# Values estimated by a neural network for possibly hypothetical materials

| Compound | Space group | Case | Functional | Remark | Formation energy with Fermi level in mid gap [eV] |
|---|---|---|---|---|---|
| monoclinic Al3InGa2P6 | Cm, no. 8 | point defect P_Ga, growth conditions most conducive to defect formation | ML-r2SCAN with HSE06 band edges | further charges may be stable | 1.8 |